ML estimates for materials that may not exist (not simulated directly)

| Formula | Functional | ΔE_v (SnSe2 relative to CdSe) [eV] |
|---|---|---|
| trigonal SnSe2(0001) on a cubic CdSe(110) substrate | ML-r2SCAN+rVV10 with HSE06 band edges | -0.32 |